Machine-learning estimates (not simulated directly)

Crystal	Space group	Method	Result
Cs4Ti2Mo3W3O24	C2	ML-DFT-r2SCAN	r2SCAN gap without the coupling 3.19 eV
cesium bismuth titanium selenide Cs$_{2}$Bi$_{2}$TiSe$_{6}$	No. 12	ML-r²SCAN+rVV10 shifted to the HSE06 gap	direct absorption at 589 nm 18.5 per μm